ML estimates for possibly hypothetical materials (not first-principles results).

Calculations on Ti(SeO3)2 [P21/c] with ML-r2SCAN meta-GGA yield a static εr of 28.3. With ML-r2SCAN meta-GGA, we obtain for BaNiTeO6 [P312] a static εr of 10.9. Calculations on Li3AlO3 [C2/m] with ML-r2SCAN meta-GGA yield a static εr of 7.3. Calculations on Al4C2SeS [P3m1] with ML-r2SCAN meta-GGA yield a static εr of 8.9. Calculations on Zn2GeO4 [I-42d] with ML-r²SCAN+U and HSE06 yield a static εr of 8.1. Calculations on Ca3HfSn2O9 [P-3m1] with ML-r2SCAN meta-GGA yield a static εr of 28.1. With ML-r2SCAN meta-GGA, we obtain for Er3O4Br [Cmcm] a static εr of 11.9. With ML-r2SCAN meta-GGA, we obtain for BaGe2Te2PbO10 [P-1] a static εr of 15.3. With ML-r²SCAN0, we obtain for In2Si3O9 [P63/m] a static εr of 6.16. With ML-r²SCAN+U and HSE06, we obtain for CoSeO4·H2O [C2/c] a static εr of 6.45. Calculations on BaCd2Te3 [Pm-3m] with ML-r²SCAN and r²SCAN+rVV10 yield a static εr of 27.6. With ML-r²SCAN+U and HSE06, we obtain for Ni6BiFe(BO3)6 [R-3] a static εr of 11.3. Calculations on Ga5P3Se2O [Pmm2] with ML-r2SCAN meta-GGA yield a static εr of 11.1. With ML-r²SCAN and r²SCAN+rVV10, we obtain for CuZn2AlSe4 [P1] a static εr of 9.2. Calculations on ZrSnSiO6 [P-31c] with ML-r2SCAN meta-GGA yield a static εr of 17.6. With ML-r²SCANh, we obtain for KRaEuWO6 [F-43m] a static εr of 36.4. Calculations on Li4Sc3Zr7Ir8Cu3Sn6Ta4 [Cm] with ML-r2SCAN meta-GGA yield a static εr of 29.3. With ML-PBEsol+U, we obtain for Nd2MgRhO6 [P21/c] a static εr of 19.6. With ML-r²SCAN and HSE06, we obtain for LiZnGaF6 [Imm2] a static εr of 6.8. Calculations on La3Nd5S12 [Pm] with ML-r²SCANh yield a static εr of 18.4. With ML-r²SCAN and HSE06, we obtain for Cs2TeBrClF4 [P-1] a static εr of 6.30. With ML-r²SCAN and r²SCAN+rVV10, we obtain for Li4SnRuO6 [C2] a static εr of 16.4. With ML-r2SCAN meta-GGA, we obtain for KSi(P2O7)F [P21] a static εr of 5.54. With ML-r2SCAN meta-GGA, we obtain for ZnCoAlO4 [Imma] a static εr of 9.1. Calculations on CaBe4SnO7 [P63mc] with ML-r2SCAN meta-GGA yield a static εr of 11.2. With ML-r²SCAN and r²SCAN+rVV10, we obtain for Cd3Mn2Te5 [I-4m2] a static εr of 9.6. With ML-r2SCAN meta-GGA, we obtain for Ba3CaGeN4 [P-62c] a static εr of 20.8. Calculations on MgBeSn2P4 [I-4] with ML-r²SCAN and r²SCAN+rVV10 yield a static εr of 11.4. With ML-r2SCAN meta-GGA, we obtain for Ag2PdV2O7 [C2/c] a static εr of 9.6. Calculations on Sr3CuPdO6 [P-1] with ML-r²SCAN and HSE06 yield a static εr of 11.9. With ML-r²SCAN+U and HSE06, we obtain for Ag2MnF6 [P42/mnm] a static εr of 6.6. With ML-r2SCAN meta-GGA, we obtain for SmTi2AgHgO7 [P1] a static εr of 56.0.